A fitted model's guesses (not calculations)

Within ML-r²SCAN+rVV10 with HSE06 band edges, substitutional Mg on the In site in tetragonal AgIn3P2S2 (space group No. 124) (at the allowed chemical potentials that minimize its formation energy) (remark: further charges may be stable) is found to have a formation energy with the Fermi level at midgap of 1.35 eV.
An Er-on-Sn antisite defect in tetragonal Er3AgSnS7 (space group No. 97) was studied in ML-r²SCAN with HSE06 band edges (remark: further charges may be stable; 4f levels left out), where its acceptor ionization energy (−1/0) equals 0.25 eV.
Within ML-r²SCAN+rVV10 with HSE06 band edges, the Cu(001)/rhombohedral trifluoride-type AlF3(01−12) interface is found to have an Ec − EF at the interface of 1.95 eV.
monoclinic MgNi3(P2O7)2 (space group No. 14) was studied in ML-r²SCAN+U, where its G-modulus equals 67 GPa.
Within ML-r2SCAN, the (010) surface plane of orthorhombic Ba3Sb2O (space group No. 55) is found to have an ionisation energy of 1.68 eV.
Within ML-r2SCAN, Sc4SnTe4 (space group R-3m) is found to have a G-modulus of 21.8 GPa.
Within ML-r²SCAN+U, orthorhombic CaMoSO4 (space group No. 47) is found to have a G-modulus of 33.0 GPa.
Pr(0001) on Sr3As4(010) was studied in ML-r²SCAN+rVV10 with HSE06 band edges (remark: this method failed a lab check; 4f levels left out), where its Ec − EF at the interface equals 0.21 eV.